Approximate values from a learned model for materials that may not exist (not simulated directly):

Calculations on Al1 O1 Sb1 Sr1 (space group P6<sub>3</sub>mc) with ML-r2SCAN+rVV10 yield a m*<sub>h</sub>,∥c of 4.6 mₑ. With ML-r2SCAN+rVV10, we obtain for NaTlAg2F6 (space group P-1) a m*<sub>h</sub>,∥c of 10.3 mₑ. Calculations on KNa2Sn2BiCl10 (space group Pbcm) with ML-r2SCAN+rVV10 yield a m*<sub>h</sub>,∥c of 1.69 mₑ. With ML-DFT-r2SCAN, we obtain for Ag2 Cu1 Hf2 Ni1 O8 (space group P2<sub>1</sub>/c) a m*<sub>h</sub>,∥c of 3.5 mₑ. Calculations on Al1 Cd1 Ga1 S4 (space group I-4) with ML-DFT-r2SCAN yield a m*<sub>h</sub>,∥c of 1.97 mₑ. Calculations on F12 I3 K1 Tl2 (space group R-3m) with ML-DFT-r2SCAN yield a m*<sub>h</sub>,∥c of 8.3 mₑ. With ML-DFT-r2SCAN, we obtain for F4 O1 Rb2 Se1 (space group Cmcm) a m*<sub>h</sub>,∥c of 18.1 mₑ. Calculations on Mn1 O4 Zr1 (space group I-4m2) with ML-r2SCAN+U yield a m*<sub>h</sub>,∥c of 2.42 mₑ. Calculations on Cl6 Eu1 Li2 Pb1 (space group R3) with ML-r2SCAN+rVV10 yield a m*<sub>h</sub>,∥c of 45 mₑ. With ML-r2SCAN+rVV10, we obtain for Cs1 Na2 P1 (space group Pmmn) a m*<sub>h</sub>,∥c of 6.5 mₑ. Calculations on CaTaSbO6 (space group P-31c) with ML-DFT-r2SCAN yield a m*<sub>h</sub>,∥c of 4.1 mₑ. Calculations on Ba3 Ge1 Ni1 O9 Te1 (space group P6<sub>3</sub>mc) with ML-DFT-r2SCAN yield a m*<sub>h</sub>,∥c of 8.6 mₑ. Calculations on Hg2PCl2 (space group C2/m) with ML-r2SCAN+rVV10 yield a m*<sub>h</sub>,∥c of 0.91 mₑ. With ML-r2SCAN+rVV10, we obtain for Cl1 I1 Te1 (space group Pnma) a m*<sub>h</sub>,∥c of 1.56 mₑ. With ML-DFT-r2SCAN, we obtain for Na2AcBO4 (space group I-42m) a m*<sub>h</sub>,∥c of 3.3 mₑ. Calculations on P1 Si5 Zn1 (space group P-3m1) with ML-r2SCAN+rVV10 yield a m*<sub>h</sub>,∥c of 0.50 mₑ.